Surrogate-model predictions

{"compound": "film of As2Te3(001) on KTbS2(10-11)", "method": "ML-predicted r2SCAN+rVV10", "separation work [J/m^2]": 0.4}
{"compound": "film of ZnSnP2(110) on MgSiAs2(110)", "method": "ML-predicted r2SCAN+rVV10", "separation work [J/m^2]": 1.02}
{"compound": "film of Ag(110) on RuAl(100)", "method": "ML-predicted r2SCAN+rVV10", "separation work [J/m^2]": 2.91}
{"compound": "film of NiMnSb(110) on SrGd2O4(001)", "method": "ML-predicted r2SCAN+rVV10", "remark": "this method failed a lab check: work of separation", "separation work [J/m^2]": 1.31}
{"compound": "film of TaSb2(20-1) on Pt(100)", "method": "ML-predicted r2SCAN+rVV10", "separation work [J/m^2]": 3.06}
{"compound": "film of CaMg2N2(0001) on Na2Se(111)", "method": "ML-predicted r2SCAN+rVV10", "separation work [J/m^2]": 0.37}
{"compound": "Pm-3m SrHg(100) on F-43m GaAs(100)", "method": "ML-predicted r2SCAN+rVV10", "remark": "this method failed a lab check: work of separation", "separation work [J/m^2]": 2.28}
{"compound": "film of monoclinic BiVO4(010) on NaF(100)", "method": "ML-predicted r2SCAN+rVV10", "separation work [J/m^2]": 0.38}